KY4In2As3 (R-3m) / ML-DFT (PBEsol) / shear elastic modulus 22 GPa